Surrogate-model predictions

Q: What does estimated hybrid DFT (HSE06) give for Ta_i diffusion in orthorhombic disilicon dinitride oxide (Cmc21, orthorhombic) (+1 charge state)?
A: The migration barrier is 0.9 eV.